Formula  Space group  Theory  Shear modulus [GPa]
tetragonal AgCaP  P4/nmm  ML-r²SCAN+rVV10  38.6
Ba2Pd3  Cmcm  ML-r2SCAN  16.8